At the ML-r2SCAN+rVV10 level, manganese zirconium sulfide (MnZr3S6) (Cmc2_1) shows an ε2 at 1.5 eV excluding the intraband (Drude) term of 4.7.

According to ML-r2SCAN, La3Zr2As10Pt10 (P4/nmm) has an ε2 at 1.5 eV excluding the intraband (Drude) term of 20.

According to ML-r2SCAN, yttrium nickel germanide (YNi2Ge3) (I4/mmm) has an ε2 at 1.5 eV excluding the intraband (Drude) term of 18.

According to ML-r2SCAN, calcium gallium carbide (Ca2GaC) (R-3m) has an ε2 at 1.5 eV excluding the intraband (Drude) term of 9.

According to ML-r2SCAN, BaIr2Zn3 (P6/mmm) has an ε2 at 1.5 eV excluding the intraband (Drude) term of 19.

At the ML-r2SCAN level, MgPtAl4 intermetallic (I4/mcm) shows an ε2 at 1.5 eV excluding the intraband (Drude) term of 27.

According to ML-r2SCAN, ZrWPt2 (Fm-3m) has an ε2 at 1.5 eV excluding the intraband (Drude) term of 26.

According to ML-r2SCAN, CaMg5Zn2 intermetallic (Immm) has an ε2 at 1.5 eV excluding the intraband (Drude) term of 29.

According to ML-r2SCAN, ZrMo20Ir5W intermetallic (Cmm2) has an ε2 at 1.5 eV excluding the intraband (Drude) term of 44.

According to ML-r2SCAN, Ca3Zn2In2 intermetallic (C2/m) has an ε2 at 1.5 eV excluding the intraband (Drude) term of 21.

According to ML-r2SCAN, zirconium niobium cobalt arsenide (ZrNb3Co3As4) (P4/nmm) has an ε2 at 1.5 eV excluding the intraband (Drude) term of 29.

According to ML-r2SCAN, RaRh2P4 (I4/mmm) has an ε2 at 1.5 eV excluding the intraband (Drude) term of 13.

According to ML-r2SCAN, V5Mg2Ta intermetallic (I4/mmm) has an ε2 at 1.5 eV excluding the intraband (Drude) term of 32.

At the ML-r2SCAN level, platinum nickel antimonide (Pt2NiSb) (Fmmm) shows an ε2 at 1.5 eV excluding the intraband (Drude) term of 32.

At the ML-r2SCAN level, Dy6Ga11CoW (Cmcm) shows an ε2 at 1.5 eV excluding the intraband (Drude) term of 26.

According to ML-r2SCAN, Sc18SnSb17Pd7Au3 (Cmm2) has an ε2 at 1.5 eV excluding the intraband (Drude) term of 19.

At the ML-r2SCAN level, Ca2Zr5In5Cu4Rh4 (Fm-3m) shows an ε2 at 1.5 eV excluding the intraband (Drude) term of 20.

At the ML-r2SCAN level, Hf6MnGa2 intermetallic (P-62m) shows an ε2 at 1.5 eV excluding the intraband (Drude) term of 24.

At the ML-r2SCAN level, Mo4MgRu (F-43m) shows an ε2 at 1.5 eV excluding the intraband (Drude) term of 44.

At the ML-r2SCAN level, Ca2LaAg2 intermetallic (P4/mbm) shows an ε2 at 1.5 eV excluding the intraband (Drude) term of 20.

According to ML-r2SCAN, SrPtPd intermetallic (I4/mmm) has an ε2 at 1.5 eV excluding the intraband (Drude) term of 23.

At the ML-r2SCAN level, TiVSi (P63/mmc) shows an ε2 at 1.5 eV excluding the intraband (Drude) term of 30.

At the ML-r2SCAN+U level, barium vanadium telluride (BaVTe3) (Pm-3m) shows an ε2 at 1.5 eV excluding the intraband (Drude) term of 7.

According to ML-r2SCAN, Rh2PdSn intermetallic (Pmmn) has an ε2 at 1.5 eV excluding the intraband (Drude) term of 29.

According to ML-r2SCAN, samarium silver silicide (SmAg2Si2) (I4/mmm) has an ε2 at 1.5 eV excluding the intraband (Drude) term of 20.

According to ML-r2SCAN+rVV10, Nb6CBi2N (Fm-3m) has an ε2 at 1.5 eV excluding the intraband (Drude) term of 29.

At the ML-r2SCAN level, SrGaAs (P63/mmc) shows an ε2 at 1.5 eV excluding the intraband (Drude) term of 7.

At the ML-r2SCAN level, yttrium gold germanide (YAu2Ge) (P6_3/mmc) shows an ε2 at 1.5 eV excluding the intraband (Drude) term of 19.

According to ML-r2SCAN, MgIrGa5 (P4/mmm) has an ε2 at 1.5 eV excluding the intraband (Drude) term of 39.

According to ML-r2SCAN, B3LuPO (P21/m) has an ε2 at 1.5 eV excluding the intraband (Drude) term of 5.4.

According to ML-r2SCAN, YTi2In4 intermetallic (Im-3m) has an ε2 at 1.5 eV excluding the intraband (Drude) term of 23.

At the ML-r2SCAN level, Ta4Mn3Sn intermetallic (Pmmm) shows an ε2 at 1.5 eV excluding the intraband (Drude) term of 30.